## CuInO(AsO4) in Pnnm, neutral indium vacancy (V_In), under indium-rich conditions
ML-r2SCAN results
formation energy: 8.0 eV